Estimates only: a machine-learned model predicted what each named method would give, and no value below is a calculation or measurement. Some random noise has been added.

The ML-estimated r2SCAN number for the segregation energy (energy change on moving the dopant from inside the semiconductor to its most stable interface site) of Ca on SiGe(100) with an interstitial Mn atom at the interface (remark: an idealized interface) is -1.2 eV.
Within the ML-estimated r2SCAN+rVV10 approximation, the relaxed work of adhesion for a layer of Pd(001) on a substrate of MoC(101̄0) with Si impurities at 4.1e14 cm⁻² sandwiched between them (remark: this method has passed no lab check, and failed one on pairs that react) takes the value 2.8 J/m^2.
In ML-estimated HSE06, the trapping energy (energy released when the neutral cluster binds one more neutral interstitial) associated with the Cu_i defect held at a cluster of one Ga substituted next to a vacancy in diamond-cubic Ge (Fd-3m) is 3.3 eV.
The ML-estimated HSE06 result for the pair binding energy (neutral pair from neutral constituents, > 0 is attractive) of Pd at an interstitial site neighboring substitutional Li on the Ge site (Pdᵢ–Li_{Ge}) in zinc blende GeSi (long-range-ordered alloy) is about 3.2 eV.
The table lists the ML-estimated r2SCAN segregation energy (final minus initial energy as the dopant leaves the semiconductor interior for the best interface site) for substitutional Be at the interface of La on Si(111) (remark: an idealized interface) as -1.7 eV.
Density functional theory with ML-estimated HSE06 puts the defect-pair binding energy (all species neutral, positive for attraction) for the O-on-Se substitution as a nearest neighbour of an added Sc atom on top of the layer in WSe₂ monolayer at about 1.8 eV.
The predicted minimum segregation energy (interface minus semiconductor interior, at the most favourable site) for a substitutional Be atom at the interface of Ni₃Sb (relaxed from COD 1537947) on Si(100) (remark: an idealized interface), using ML-estimated r2SCAN, is -1.9 eV.
ML-estimated HSE06 | Se on Te's site next to Sr on Zn's site in ZnTe (F-43m) | pairing energy (neutral pair from neutral constituents, energy released on pairing) | about 0.6 eV
The interface segregation energy for an interstitial F atom located at the Si(111)/Re (hcp) boundary (remark: an idealized interface), according to ML-estimated r2SCAN, is about -1.30 eV.
Turning to a nearest-neighbor Bi_Si–Sr_Si pair in zinc-blende SiGe (ordered alloy), the ML-estimated HSE06 binding energy (positive if they attract) (between neutral defects) amounts to 1.4 eV.
Turning to the Pt_i defect at an interface site in the ZrGe₂ (C49)/Ge(111) stack (remark: an idealized interface), the ML-estimated r2SCAN segregation energy (energy change on moving the dopant from inside the semiconductor to its most stable interface site) amounts to -2.37 eV.
System: the Cu–Cu complex (Cu_i–Cu_i) in α-germanium; functional: ML-estimated HSE06; pair binding energy (positive = bound) for neutral defects: about 0.4 eV.
